Machine-learning estimates, not calculations

Sn(100) bonded to Ti-ended Ti2AlC(0001)
functional: ML-predicted r2SCAN+rVV10
remark: this method has passed no lab check, and failed one on pairs that react
work of separation: 3.4 J m-2

body-centered tetragonal In(101) deposited on orthorhombic TiGe2(001)
functional: ML-predicted r2SCAN+rVV10
work of separation: 1.41 J m-2

rhombohedral La2GeI2(0001) deposited on hexagonal BeO(10-10)
functional: ML-predicted r2SCAN+rVV10
work of separation: 0.28 J m-2

kagome CoSn(20-21) deposited on orthorhombic Na2PtO2(001)
functional: ML-predicted r2SCAN+rVV10
remark: this method failed a lab check: work of separation
work of separation: 0.61 J m-2

cubic RuAl(111) deposited on hexagonal LaZn5(0001)
functional: ML-predicted r2SCAN+rVV10
work of separation: 4.15 J m-2

tetragonal CdZnTe2(100) [zincblende (110)] deposited on rhombohedral ScCl3(0001)
functional: ML-predicted r2SCAN+rVV10
work of separation: 0.16 J m-2

tetragonal NbP(001) deposited on tetragonal CoPt(001)
functional: ML-predicted r2SCAN+rVV10
work of separation: 4.23 J m-2

cubic Si(110) deposited on rhombohedral CaPtF6(01-12)
functional: ML-predicted r2SCAN+rVV10
work of separation: 2.34 J m-2

hexagonal TaSi2(10-10) deposited on cubic Ag2O(110)
functional: ML-predicted r2SCAN+rVV10
remark: this method failed a lab check: work of separation
work of separation: 3.39 J m-2

Rh(111) bonded to N-ended Ta2N(0001)
functional: ML-predicted r2SCAN+rVV10
remark: this method has passed no lab check, and failed one on pairs that react
work of separation: 2.85 J m-2

Sc(0001) on TiSi2(010) (C54 structure)
functional: ML-predicted r2SCAN+rVV10
remark: this method has passed no lab check, and failed one on pairs that react
work of separation: 3.36 J m-2

tetragonal BaS3(001) deposited on monoclinic TiS3(001)
functional: ML-predicted r2SCAN+rVV10
work of separation: 0.2 J m-2